# Predictions of a model fitted to DFT (not calculations)

With ML-r2SCAN meta-GGA, we obtain for AcIn₆LaO₁₈Y₄ (space group C2/m, monoclinic) (T = 300 K) a lattice thermal conductivity κ_pure of isotopically pure material of 5.2 W/mK.

Calculations on CoO₄PTl (space group Cmmm, orthorhombic) (T = 300 K) with ML-r²SCAN+U yield a lattice thermal conductivity κ_pure of isotopically pure material of 1.16 W/mK.

Calculations on KLiSe (space group P4/nmm, tetragonal) with ML-r2SCAN meta-GGA yield an average LTC at room temperature excluding isotope scattering, from r2SCAN Boltzmann transport calculations of 3.23 W/mK.

Calculations on Ca₂₆CrF₅₄ (space group Immm, orthorhombic) (T = 300 K) with ML-r2SCAN meta-GGA yield a lattice thermal conductivity κ_pure of isotopically pure material of 3.03 W/mK.

Calculations on AgBa₂GaS₄ (space group P2₁/c, monoclinic) (T = 300 K) with ML-r²SCAN+rVV10 yield a lattice thermal conductivity κ_pure of isotopically pure material of 0.63 W/mK.

With ML-r²SCAN+U, we obtain for Sr2PRhO6 (space group C2/m) (at 300 K) a lattice thermal conductivity κ_pure of isotopically pure material of 3.15 W/mK.

With ML-r2SCAN meta-GGA, we obtain for HfMg₃O₅ (space group Cmcm, orthorhombic) (T = 300 K) a lattice thermal conductivity κ_pure of isotopically pure material of 5.7 W/mK.

Calculations on CoO₈P₂Sn (space group P2₁/m, monoclinic) (T = 300 K) with ML-r²SCAN+U yield a lattice thermal conductivity κ_pure of isotopically pure material of 6.5 W/mK.